* (100) monoclinic CuSr$_{2}$Cl$_{6}$ surface [P2$_{1}$/c]: ML-r²SCAN+U+rVV10 ionization potential 7.14 eV
* CeIn2O4Cl [P-1], (001) surface: ML-r²SCAN+rVV10 ionization potential 4.43 eV
* (001) monoclinic C$_{19}$H$_{16}$BrP surface [P2$_{1}$]: ML-r²SCAN+rVV10 ionization potential 5.31 eV
* (113) tetragonal Al$_{3}$CuP$_{2}$Se$_{2}$ surface [P$\bar{4}$m2]: ML-r2SCAN meta-GGA ionization potential 5.32 eV
* Mg2SnSe4 [Imma], (100) surface: ML-r²SCAN+rVV10 ionization potential 5.97 eV
* BaTiO2(O2) [P4bm], (110) surface: ML-r2SCAN meta-GGA ionization potential 4.85 eV
* (20$\bar{1}$) monoclinic Zn$_{2}$CdK$_{2}$S$_{4}$ surface [C2/m]: ML-r²SCAN+rVV10 ionization potential 4.54 eV
* (001) tetragonal MoSiO$_{5}$ surface [P4/n]: ML-r2SCAN meta-GGA ionization potential 8.61 eV